A fitted model's guesses for materials that may not exist.

ML-r2SCAN with HSE06 band edges gives a Ta2B contact on Si(110), with segregated Pt (remark: this method failed a lab check) a barrier height Φ_Bn of 0.6 eV.

ML-r2SCAN predicts that Ti2CoPt9 in P4/mmm, No. 123 has an estimated E_g of 0.0 eV.